Surrogate-model predictions

According to surrogate r2SCAN+rVV10, Ta2C(0001) (P-3m1) on a SrO(100) (Fm-3m) substrate (remark: this method failed a lab check: work of separation) has a work of separation of 1 J/m². According to surrogate r2SCAN+rVV10, ZrSe3(001) (P2_1/m) on a CaCO3(10-14) (R-3c) substrate has a work of separation of 0.3 J/m². At the surrogate r2SCAN+rVV10 level, DyH2(111) (Fm-3m) on a NbPd3(101) (I4/mmm) substrate shows a work of separation of 2.8 J/m². At the surrogate r2SCAN+rVV10 level, ScPt(110) (Pm-3m) on an AlInAs2(100) (P-4m2) [zincblende (110)] substrate (remark: this method failed a lab check: work of separation) shows a work of separation of 1.9 J/m². According to surrogate r2SCAN+rVV10, MgO(100) (Fm-3m) on a LuNiSb(100) (F-43m) substrate has a work of separation of 0.9 J/m². At the surrogate r2SCAN+rVV10 level, P63/m LaBr3(10-10) on P-3c1 Mg4Nb2O9(0001) shows a work of separation of 0.4 J/m². According to surrogate r2SCAN+rVV10, PdSb2(100) (Pa-3) on a Bi(01-12) (R-3m) substrate has a work of separation of 1 J/m². According to surrogate r2SCAN+rVV10, P63/mmc Pt2B(0001) on Pnma CuSbS2(001) (remark: this method failed a lab check: work of separation) has a work of separation of 1.7 J/m². According to surrogate r2SCAN+rVV10, Fm-3m MgO(100) on P-62m CaP(10-10) has a work of separation of 0.8 J/m². At the surrogate r2SCAN+rVV10 level, F-43m ThNiSn(110) on P2/c InNbO4(110) shows a work of separation of 2 J/m². According to surrogate r2SCAN+rVV10, Fm-3m NbN(100) on I-42m V3S(110) has a work of separation of 4 J/m². According to surrogate r2SCAN+rVV10, VH2(110) (Fm-3m) on a CdSe(100) (F-43m) substrate (remark: this method failed a lab check: work of separation) has a work of separation of 1 J/m². According to surrogate r2SCAN+rVV10, RuSb2(010) (Pnnm) on a ZnWO4(110) (P2/c) substrate has a work of separation of 0.8 J/m². At the surrogate r2SCAN+rVV10 level, Al3Sc(111) on ZnO(10−10) (wurtzite structure) (remark: this method failed a lab check: a work of adhesion's change between two substrates) shows a work of separation of 2 J/m². At the surrogate r2SCAN+rVV10 level, I4/mmm VNi3(112) on P-3m1 BaMg2Sb2(0001) (remark: this method failed a lab check: work of separation) shows a work of separation of 2 J/m². According to surrogate r2SCAN+rVV10, LuMg(100) (Pm-3m) on a Co2B(101) (I4/mcm) substrate has a work of separation of 3.8 J/m². According to surrogate r2SCAN+rVV10, LaRu2(111) (Fd-3m) on a RuO2(101) (P4_2/mnm) substrate has a work of separation of 3.2 J/m². According to surrogate r2SCAN+rVV10, P6/mmm LaCu2(10-11) on Pm-3m SrMg(111) has a work of separation of 1.7 J/m². At the surrogate r2SCAN+rVV10 level, PdAs2(100) (Pa-3) on a CoAl(110) (Pm-3m) substrate shows a work of separation of 2.4 J/m². According to surrogate r2SCAN+rVV10, Pm-3m TbZn(100) on Pca21 HfO2(100) (remark: this method failed a lab check: work of separation) has a work of separation of 2.7 J/m². At the surrogate r2SCAN+rVV10 level, Ccce AuSn4(010) on P4/mmm TaRu(101) shows a work of separation of 2.6 J/m². At the surrogate r2SCAN+rVV10 level, Mo3B2(201) (P4/mbm) on a RbN3(112) (I4/mcm) substrate (remark: this method failed a lab check: work of separation) shows a work of separation of 0.9 J/m². According to surrogate r2SCAN+rVV10, AuI(001) (P4_2/ncm) on a CdZnTe2(001) (P-4m2) [zincblende (100)] substrate has a work of separation of 0.3 J/m². At the surrogate r2SCAN+rVV10 level, TiSi2(001) (Cmcm) on an AgInS2(110) (I-42d) substrate (remark: this method failed a lab check: work of separation) shows a work of separation of 1.4 J/m².